Output of a DFT surrogate (not calculations)

Calculations on monolayer arsenene on Ru(10-10) with ML-r2SCAN+rVV10 with HSE06 band edges (remark: this method failed a lab check) yield an n-SBH of 0.96 eV.
Calculations on CuZn(110) on top of Hf-ended SrHfO₃(010) (orthorhombic perovskite structure) with ML-r2SCAN+rVV10 (remark: this method failed a lab check) yield a work of interfacial separation per unit area of 1.03 J/m².